ML estimates for real and hypothetical materials (not first-principles results)

Formula & Symmetry & Case & Method & Result \\
\hline
CuIn5Se4S4 & P-42m & at 300 K & ML-r²SCAN+rVV10 & κ$_{L}$ (isotopically pure) 4 W/(m K) \\
Sc2SeO2 & Immm & at 300 K & ML-DFT-r2SCAN & κ$_{L}$ (isotopically pure) 13 W/(m K) \\
CdMn2Se3 & Cc & - & ML-DFT-r2SCAN & isotopically pure average lattice thermal conductivity at 300 K (r2SCAN, BTE) 5 W/(m K) \\
Ba4Zr3O10 & Pbca & - & ML-DFT-r2SCAN & isotopically pure average lattice thermal conductivity at 300 K (r2SCAN, BTE) 1.9 W/(m K) \\